Estimates, from a fitted model

fwiw the ML-estimated band gap of P2Rb2S7Sm is 2.81 electron volts
fwiw the ML-estimated band gap of Er2ZnS4 is 2.51 electron volts